Task: estimate the ML-r²SCAN result for TiZr2As3 in Immm.
Answer: reflection dip wavelength λ_dip 572 nm

Q: What does ML-r²SCAN give for the (010) AsLi8NSb6Sr8 surface in #14?
A: The predicted surface gap is 0.68 eV.